## C8H16N2O8S2 in P-1
ML-HSE06, on the structure from r2SCAN results
HSE06 electronic dielectric constant: 2.5